Estimated by a model fitted to DFT

compound & symmetry & case & functional & remark & transition level above valence band (0/-1) [eV] \\
\hline
monoclinic HfO2 & P21/c & complex of scandium replacing a hafnium atom and a Si_Hf substitution & surrogate HSE06 & shallow levels aren't counted & 0.98 \\